Machine-learning estimates for possibly hypothetical materials:

We ran ML-r2SCAN+rVV10 shifted to the HSE06 gap on B7AsH10Br2 [P-1] and found that its refractive index at long wavelengths is 1.8.